Estimated by a model fitted to DFT

A Ba atom occupying a Hf lattice site neighboring the Ni interstitial in monoclinic HfO2 was studied in ML-predicted HSE (remark: shallow levels aren't counted), where its (-/2-) double acceptor level above the valence band equals 3.72 eV.